Estimates from a network trained on simulations for known or invented materials

formula & symmetry & case & theory & remark & result \\
\hline
LiBiO2 & Fdd2 & (111) surface & ML-r2SCAN+rVV10 & - & surface energy 0.5 J m⁻² \\
amorphous Hf10As4Si2In84 & - & - & ML-r2SCAN with HSE06's shift & a learned potential made the glass; this method failed a lab check & predicted Tauc band gap 1.3 eV \\
Al4SbP3 & P-43m & P migration by the interstitial mechanism, path: the easiest & ML-HSE06 on a learned potential's paths & - & activation energy for migration 1.1 eV \\
junction between InAs$_{1-x}$P$_x$ (x = 0.3125) and AlAs$_{1-x}$Sb$_x$ (x = 0.25), strained to InP (001) & - & - & ML-HSE06+SOC & this method failed a lab check & band offset CBM(second layer) − CBM(first layer) 0.8 eV \\
CsTaP2O8 & P-3, No. 147 & - & ML-r²SCAN & - & predicted bandgap energy 4.2 eV \\
Ag3TaSe4 & P-43m & - & ML-r2SCAN and r2SCAN+rVV10 & - & ε$_s$ 5.4 \\
junction between In$_{0.375}$Al$_{0.4375}$Ga$_{0.1875}$As and Zn$_{0.5625}$Mg$_{0.4375}$Se$_{0.3125}$Te$_{0.6875}$, strained to InP (001) & - & - & ML-HSE06+SOC & this method failed a lab check & band offset CBM(second layer) − CBM(first layer) 0.7 eV \\
AgGaSeS & Cc & - & ML-r²SCAN & - & ε$_s$ 10 \\